Estimated by a model fitted to DFT

ML-predicted r²SCAN+rVV10 gives B2 PrMg(100) on rhombohedral SbI3(0001) (remark: this method failed a lab check: work of separation) a separation work of 1.85 J/m2. ML-predicted r²SCAN+rVV10 predicts that cubic Ir(100) on fluorite-type NiSi2(111) has a separation work of 4.75 J/m2. ML-predicted r²SCAN+rVV10 gives α-MoGe2(100) on kesterite Cu2ZnGeTe4(001) (remark: this method failed a lab check: work of separation) a separation work of 1.43 J/m2. ML-predicted r²SCAN+rVV10 predicts that bct Pa(101) on monoclinic MoO2(100) has a separation work of 3.64 J/m2. ML-predicted r²SCAN+rVV10 gives Mn5Si3-type Y5Si3(0001) on orthorhombic TiGe2(001) a separation work of 2.28 J/m2. ML-predicted r²SCAN+rVV10 predicts that the CuZn(110)/SrVO3(110) interface (remark: this method has passed no lab check, and failed one on pairs that react) has an ideal work of separation (W_sep) of 0.91 J/m2. ML-predicted r²SCAN+rVV10 gives monoclinic Cu2GeSe3(010) on cubic NaCl(110) a separation work of 0.5 J/m2. ML-predicted r²SCAN+rVV10 gives tetragonal TiAl3(001) on monoclinic TaTe2(20-1) a separation work of 1.26 J/m2. ML-predicted r²SCAN+rVV10 predicts that Pm-3m YPt3(100) on I41/amd Sn(101) has a separation work of 3.31 J/m2. ML-predicted r²SCAN+rVV10 gives hexagonal WN(10-10) on cubic GeTe(100) (remark: this method failed a lab check: work of separation) a separation work of 0.91 J/m2. ML-predicted r²SCAN+rVV10 gives Td-WTe2(001) on hexagonal BeO(10-10) (remark: this method failed a lab check: work of separation) a separation work of 0.31 J/m2. ML-predicted r²SCAN+rVV10 gives orthorhombic InGaN2(010) [wurtzite (10-10)] on tetragonal Si3Ge(110) [diamond structure (100)] a separation work of 2.49 J/m2.